# Output of a DFT surrogate for materials that may not exist

ML-r2SCAN meta-GGA predicts that the neutral V(Sc) defect in In3Al4Sc9As4 (Pm-3m) (Sc-rich) has a defect formation energy of 1.28 eV. ML-r2SCAN meta-GGA gives TiY2N2 (I4/mmm) a bulk modulus of 133 GPa. ML-r2SCAN+rVV10 gives monoclinic Ta2Te3(20-1)/hexagonal SrPd5(10-10) (remark: this method failed a lab check) a work of separation of 1.49 J/m². ML-r2SCAN+rVV10 gives NbTiSi3 (Cm) an energy of formation of -0.61 eV/atom. ML-r2SCAN meta-GGA predicts that a (012)-oriented surface of AlFeO3 (P-1) has a surface energy of 1.37 J/m2. ML-r2SCAN+rVV10 with HSE06 band edges gives Fe(110) on InTaO4(−111) (wolframite structure) an electron barrier of 1.76 eV. ML-r2SCAN+rVV10 predicts that Ra2Ag4Ge2Te3S2O3 (P1) (remark: without LO-TO splitting) has a top optical phonon of 713 cm-1. ML-r2SCAN meta-GGA predicts that a (001)-oriented surface of MnMgTe2 (I-42d) has a surface energy of 0.56 J/m2. ML-r2SCAN meta-GGA predicts that RuHf4N2 (Cmcm) has a plasma frequency of 3.31 eV. ML-r2SCAN meta-GGA gives melt-quenched amorphous Y0.42Ta0.27Ti0.2Sc0.11O1.87 (remark: a learned potential made the glass) a static dielectric constant of 21.3. ML-r2SCAN meta-GGA predicts that MgAu4Zn3 (R3) has a phonon-limited resistivity at 300 K of 12.5 μΩ cm. ML-r2SCAN+U gives Ti3Br2Cl4 (P42/mmc) a mean electron mass of 4.2 m_e.